Estimated by a model fitted to DFT

monoclinic MoO₂(010)/ε-GaSe(0001) interface / ML-predicted r²SCAN+rVV10 (remark: this method failed a lab check: work of separation) / interface separation energy 0.24 J/m²
Fm-3m PaAs(100) on Fd-3m Ge(100) / ML-predicted r²SCAN+rVV10 (remark: this method failed a lab check: work of separation) / interface separation energy 1.82 J/m²
tetragonal Bi₂OS₂(001)/rhombohedral RbLuSe₂(112̄0) interface / ML-predicted r²SCAN+rVV10 / interface separation energy 0.47 J/m²
I4/mmm NbGa3(001) on Fd-3m LuIr2(110) / ML-predicted r²SCAN+rVV10 / interface separation energy 4.15 J/m²
cubic LaSe(100)/tetragonal Cu₂ZnGeSe₄(001) interface / ML-predicted r²SCAN+rVV10 (remark: this method failed a lab check: work of separation) / interface separation energy 1.24 J/m²
Fm-3m CaS(100) on P-3m1 Pr2O2S(01-11) / ML-predicted r²SCAN+rVV10 / interface separation energy 0.83 J/m²
hexagonal Tc(101̄1)/ZrSi2-type HfGe₂(021) interface / ML-predicted r²SCAN+rVV10 / interface separation energy 3.81 J/m²
Pm-3m SrMg(111) on Fm-3m CaF2(111) / ML-predicted r²SCAN+rVV10 (remark: this method failed a lab check: work of separation) / interface separation energy 0.58 J/m²